an ML model of the study of adsorption in HSE06+D4 (starting from r2SCAN+rVV10's structures) gives the (110) face of Ac6Hf3Zn2HgTe18 (P21/c) a CO adsorption energy (HSE06+D4) of -0.65 eV.
ML-RPBE predicts that the (131) face of Y3Ag2Zn3 (Cmcm) has a ΔE_N (RPBE) of -1.74 eV.
ML-RPBE gives the (001) face of KCoTiSe3 (P21/m) a ΔE_H (RPBE) of 0.66 eV.
ML-r²SCAN predicts that the (100) face of Ti3Ni3PPt (P4332) has an adsorption energy E_ads of Cl at the r2SCAN level of -2.61 eV.
ML-RPBE gives the (10-10) surface of WO2 (P63mc) a ΔE_O (RPBE) of -0.87 eV.
ML-r²SCAN predicts that the (10-10) face of Nb2BAs (P63/mmc) has an adsorption energy E_ads of H at the r2SCAN level of -0.64 eV.
ML-RPBE predicts that the (-111) face of Fe21Co7CuPd30 (P1) has a ΔE_O (RPBE) of -0.18 eV.
ML-RPBE gives the (010) face of H22C21N9Cl3O3 (P21/c) a ΔE_Cl (RPBE) of 0.48 eV.